These calculated values have been blurred a little, so none is exact

Q: What does approximate HSE06 give for a Ba_Hf substitution next to substitutional Ti on the Hf sublattice in monoclinic HfO2 (space group P21/c)?
A: The binding energy (positive if they attract) (Fermi level at mid-gap) is 0.69 eV.

Task: estimate the approximate HSE06 result for Hf substituting for Al immediately neighbouring one Ca atom in place of a host Al atom in wurtzite AlN.
Answer: pair binding energy for a Fermi level at the conduction band's bottom 0.12 eV

Q: What does approximate HSE06 give for a nearest-neighbor pair of an extra, interstitial H atom and a F_i interstitial in diamond cubic Si (space group Fd-3m)?
A: The fixed-charge binding energy (q = 0) is 1.23 eV.

Task: estimate the approximate HSE06 result for substitutional Zn on the Ga sublattice beside C substituting for O in β-Ga2O3 (space group C2/m).
Answer: complex binding energy for total charge 0 0.98 eV